Estimated by a model fitted to DFT

Crystal	Theory	Remark	Interfacial work of separation [J m⁻²]
Fm-3m Co2MnSn(110) on Fm-3m NdTe(100)	ML-estimated r2SCAN+rVV10	-	1.76
cubic LaRh2(111) grown on rhombohedral NaBiO3(0001)	ML-estimated r2SCAN+rVV10	this method failed a lab check: work of separation	4.26
hexagonal Mg(10-10) grown on rhombohedral NaHoS2(10-14)	ML-estimated r2SCAN+rVV10	this method failed a lab check: work of separation	0.7
Chevrel-phase Mo3Te4(01-12) grown on tetragonal MoSi2(001)	ML-estimated r2SCAN+rVV10	-	0.89
Be(0001) in contact with Sc-terminated ScB2(11−21)	ML-estimated r2SCAN+rVV10	this method has passed no lab check, and failed one on pairs that react	1.9
F-43m LiAlSi(100) on Pbcm CaNb2O4(100)	ML-estimated r2SCAN+rVV10	-	1.53
P213 FeSi(100) on P3121 Te(10-10)	ML-estimated r2SCAN+rVV10	-	1.76
cubic LuPd(110) grown on rhombohedral AlF3(01-12)	ML-estimated r2SCAN+rVV10	this method failed a lab check: work of separation	0.88